At the ML-r²SCAN with HSE06's shift level, amorphous (SiO2)0.773(In2O3)0.117(Bi2O3)0.11 (remark: a learned potential made the glass; this method failed a lab check) shows a predicted optical band gap (Tauc) of 4.52 eV.

According to ML-r²SCAN with HSE06's shift, amorphous (ZrO2)0.773(P2O5)0.227 (remark: a learned potential made the glass; this method failed a lab check) has a predicted optical band gap (Tauc) of 5.44 eV.

According to ML-r²SCAN with HSE06's shift, amorphous Ge26Sb25S49 (remark: a learned potential made the glass; this method failed a lab check) has a predicted optical band gap (Tauc) of 0.99 eV.

At the ML-r²SCAN with HSE06's shift level, amorphous (Sc2O3)0.93(B2O3)0.04(Nb2O5)0.03 (remark: a learned potential made the glass; this method failed a lab check) shows a predicted optical band gap (Tauc) of 5.02 eV.

According to ML-r²SCAN with HSE06's shift, amorphous (HfO2)0.57(SiO2)0.43 (remark: a learned potential made the glass; this method failed a lab check) has a predicted optical band gap (Tauc) of 5.88 eV.

At the ML-r²SCAN with HSE06's shift level, amorphous Si0.91Al0.09O0.25N1.137 (remark: a learned potential made the glass; this method failed a lab check) shows a predicted optical band gap (Tauc) of 4.76 eV.

At the ML-r²SCAN with HSE06's shift level, amorphous Ag32As17Se51 (remark: a learned potential made the glass; this method failed a lab check) shows a predicted optical band gap (Tauc) of 0.98 eV.

At the ML-r²SCAN with HSE06's shift level, amorphous Si13In24Te44Se19 (remark: a learned potential made the glass; this method failed a lab check) shows a predicted optical band gap (Tauc) of 1.11 eV.

At the ML-r²SCAN with HSE06's shift level, amorphous Zr14As47Te29S10 (remark: a learned potential made the glass; this method failed a lab check) shows a predicted optical band gap (Tauc) of 0.95 eV.

According to ML-r²SCAN with HSE06's shift, amorphous (Al2O3)0.5(B2O3)0.286(SiO2)0.161(SrO)0.054 (remark: a learned potential made the glass; this method failed a lab check) has a predicted optical band gap (Tauc) of 6.43 eV.

At the ML-r²SCAN with HSE06's shift level, amorphous (HfO2)0.695(TiO2)0.168(Ta2O5)0.053(ZrO2)0.084 (remark: a learned potential made the glass; this method failed a lab check) shows a predicted optical band gap (Tauc) of 4.39 eV.

According to ML-r²SCAN with HSE06's shift, amorphous Al46Si28Ba26 oxide (remark: a learned potential made the glass; this method failed a lab check) has a predicted optical band gap (Tauc) of 5.92 eV.

At the ML-r²SCAN with HSE06's shift level, amorphous (La2O3)0.301(HfO2)0.496(B2O3)0.128(Al2O3)0.075 (remark: a learned potential made the glass; this method failed a lab check) shows a predicted optical band gap (Tauc) of 5.67 eV.

According to ML-r²SCAN with HSE06's shift, amorphous La59Fe41 oxide (remark: a learned potential made the glass; this method failed a lab check) has a predicted optical band gap (Tauc) of 4.38 eV.

According to ML-r²SCAN with HSE06's shift, amorphous Ge50Te18S32 (remark: a learned potential made the glass; this method failed a lab check) has a predicted optical band gap (Tauc) of 0.60 eV.

At the ML-r²SCAN with HSE06's shift level, amorphous Ge34Si4Te62 (remark: a learned potential made the glass; this method failed a lab check) shows a predicted optical band gap (Tauc) of 0.48 eV.